Zr7Fe3Co18Cu (space group P-43m), (331) surface by ML-PBEsol => E_surf 2.7 J/m^2
Ca2W2N5 (space group C2/m), (131) surface by ML-r2SCAN => E_surf 0.8 J/m^2
trigonal Au2Pt7(10-11) slab (space group P-31m, no. 162) by ML-r2SCAN => E_surf 1.6 J/m^2
trigonal B3C3PdSnSr2(0001) slab (space group P3, no. 143) by ML-r2SCAN => E_surf 0.7 J/m^2
rhombohedral AuCd2Cs(0001) slab (space group R3m, no. 160) by ML-r2SCAN => E_surf 0.2 J/m^2
monoclinic KO9RuSr2Ta2(100) slab (space group P2/m, no. 10) by ML-PBEsol => E_surf 1.2 J/m^2
tetragonal Ba2BeSb2(001) slab (space group I-42d, no. 122) by ML-r²SCAN+rVV10 => E_surf 0.6 J/m^2
GaTi3N2 (space group P63/mmc), (10-10) surface by ML-r2SCAN => E_surf 1.7 J/m^2
MnO(CrO4) (space group C2/c), (021) surface by ML-r2SCAN => E_surf 0.6 J/m^2
monoclinic Cd9Gd4LiNa2S18Sc2(012) slab (space group Pm, no. 6) by ML-r²SCAN+rVV10 => E_surf 0.7 J/m^2
BaCa2F6 (space group P-31m), (10-11) surface by ML-r2SCAN => E_surf 0.5 J/m^2
orthorhombic Au4Ba3Ca4(010) slab (space group Immm, no. 71) by ML-r²SCAN+rVV10 => E_surf 0.6 J/m^2
orthorhombic AuGeO(001) slab (space group Pnma, no. 62) by ML-r2SCAN => E_surf 0.3 J/m^2
NaTi5O4 (space group P-3m1), (10-12) surface by ML-r²SCAN+rVV10 => E_surf 1.6 J/m^2
triclinic GeMg23P16(011) slab (space group P1, no. 1) by ML-r2SCAN => E_surf 0.8 J/m^2
orthorhombic AgF5MgNa2(100) slab (space group Ima2, no. 46) by ML-r²SCAN+U => E_surf 0.6 J/m^2
rhombohedral Ca3Pd16Sb4Zr(11-20) slab (space group R3m, no. 160) by ML-r2SCAN => E_surf 1.2 J/m^2
orthorhombic ordered Ga0.5In0.5(021) slab (space group Pbam, no. 55) by ML-r2SCAN => E_surf 0.4 J/m^2
orthorhombic TaTe2Zn3(211) slab (space group Imm2, no. 44) by ML-r²SCAN+rVV10 => E_surf 0.5 J/m^2
triclinic Ca2O6PdTi(010) slab (space group P-1, no. 2) by ML-r²SCAN+rVV10 => E_surf 1.6 J/m^2
Zr6Sn5Cu (space group Immm), (001) surface by ML-r2SCAN => E_surf 1.2 J/m^2
RuRhZnSn (space group F-43m), (211) surface by ML-r2SCAN => E_surf 2.0 J/m^2
triclinic MnSe3Zr(121) slab (space group P-1, no. 2) by ML-r2SCAN => E_surf 0.4 J/m^2
trigonal ordered Sn0.25Si0.75(0001) slab (space group P-3, no. 147) by ML-r²SCAN+rVV10 => E_surf 0.8 J/m^2